Estimated by a model fitted to DFT

LaRh(111)/Pt(111) was studied in ML-estimated r2SCAN+rVV10, where its ideal work of separation equals 3.65 J m⁻².
ScAl3(110)/NiO(100) was studied in ML-estimated r2SCAN+rVV10 (remark: this method failed a lab check: work of separation), where its ideal work of separation equals 1.53 J m⁻².
Within ML-estimated r2SCAN+rVV10, Sn(110)/La2O2Te(103) (remark: this method failed a lab check: work of separation) is found to have an ideal work of separation of 0.64 J m⁻².
Within ML-estimated r2SCAN+rVV10, RuAl(100)/ZnGa2S4(100) (remark: this method failed a lab check: work of separation) is found to have an ideal work of separation of 2.46 J m⁻².
Within ML-estimated r2SCAN+rVV10, Sr2GeSe4(010)/GeSb2Te4(0001) is found to have an ideal work of separation of 0.31 J m⁻².
Within ML-estimated r2SCAN+rVV10, Au(111)/CoGa(110) is found to have an ideal work of separation of 2.46 J m⁻².
RuO2(100)/Sr3V2O8(01-12) was studied in ML-estimated r2SCAN+rVV10 (remark: this method failed a lab check: work of separation), where its ideal work of separation equals 1.28 J m⁻².
Within ML-estimated r2SCAN+rVV10, Xe(110)/BaSiO3(001) is found to have an ideal work of separation of 0.16 J m⁻².
Sb(0001)/Ir4Si5(10-1) was studied in ML-estimated r2SCAN+rVV10, where its ideal work of separation equals 1.04 J m⁻².
Within ML-estimated r2SCAN+rVV10, MoSi2(101)/NbIr(101) is found to have an ideal work of separation of 4.13 J m⁻².
Within ML-estimated r2SCAN+rVV10, NdS2(010)/RbAlF4(001) is found to have an ideal work of separation of 0.33 J m⁻².
Ir(111) on top of Ni2B(112) (CuAl2 type) was studied in ML-estimated r2SCAN+rVV10 (remark: this method has passed no lab check, and failed one on pairs that react), where its ideal work of separation equals 4.54 J m⁻².
Pd3Sn(110)/Pt5Se4(001) was studied in ML-estimated r2SCAN+rVV10, where its ideal work of separation equals 1.9 J m⁻².
Within ML-estimated r2SCAN+rVV10, Ir3Ge7(100)/MgH2(110) (remark: this method failed a lab check: work of separation) is found to have an ideal work of separation of 1.19 J m⁻².
V3S(110)/ZnF2(100) was studied in ML-estimated r2SCAN+rVV10 (remark: this method failed a lab check: work of separation), where its ideal work of separation equals 1.38 J m⁻².
Within ML-estimated r2SCAN+rVV10, TbAs(100)/Fe2B(101) is found to have an ideal work of separation of 2.21 J m⁻².
Pt3Te4(0001)/YbHg(111) was studied in ML-estimated r2SCAN+rVV10, where its ideal work of separation equals 1.43 J m⁻².
Within ML-estimated r2SCAN+rVV10, Y3Ge5(010)/TiRe(110) is found to have an ideal work of separation of 3.26 J m⁻².
Within ML-estimated r2SCAN+rVV10, V(110) on GeO2(0001) (quartz structure) (remark: this method failed a lab check: a work of adhesion's change between two substrates) is found to have an ideal work of separation of 2.9 J m⁻².
Mo(110)/PdS(110) was studied in ML-estimated r2SCAN+rVV10 (remark: this method failed a lab check: work of separation), where its ideal work of separation equals 2.74 J m⁻².
Fm-3m NdSb(100) on I4/mcm Cr5B3(112) was studied in ML-estimated r2SCAN+rVV10, where its ideal work of separation equals 2.57 J m⁻².
Within ML-estimated r2SCAN+rVV10, LaBO3(101)/NiSi3P4(100) is found to have an ideal work of separation of 0.61 J m⁻².
Pm-3m TiIr3(110) on Pm-3m PdCu3(100) was studied in ML-estimated r2SCAN+rVV10, where its ideal work of separation equals 3.91 J m⁻².
Within ML-estimated r2SCAN+rVV10, Pt3Sn(111) on Nb-ended NbB2(0001) (aluminium diboride structure) (remark: this method has passed no lab check, and failed one on pairs that react) is found to have an ideal work of separation of 4.93 J m⁻².
TaSe3(001)/AuSn(10-11) was studied in ML-estimated r2SCAN+rVV10, where its ideal work of separation equals 0.77 J m⁻².
Ti3Al(10-10)/cubic C(111) was studied in ML-estimated r2SCAN+rVV10 (remark: this method failed a lab check: work of separation), where its ideal work of separation equals 6.32 J m⁻².
K(110) on top of CaO(001) (rock salt type) was studied in ML-estimated r2SCAN+rVV10 (remark: this method failed a lab check: a work of adhesion's change between two substrates), where its ideal work of separation equals 0.26 J m⁻².
Within ML-estimated r2SCAN+rVV10, Ta(110)/RbSmSe2(0001) (remark: this method failed a lab check: work of separation) is found to have an ideal work of separation of 0.33 J m⁻².
Within ML-estimated r2SCAN+rVV10, VN(100)/SnS(100) (remark: this method failed a lab check: work of separation) is found to have an ideal work of separation of 0.59 J m⁻².
Within ML-estimated r2SCAN+rVV10, PbZrO3(001)/Sr3Sn2O7(100) is found to have an ideal work of separation of 2.77 J m⁻².
NbPd3(101)/Ta2N(11-2-1) was studied in ML-estimated r2SCAN+rVV10, where its ideal work of separation equals 4.11 J m⁻².
Zr(10-11)/SrHfO3(001) was studied in ML-estimated r2SCAN+rVV10 (remark: this method failed a lab check: work of separation), where its ideal work of separation equals 2.17 J m⁻².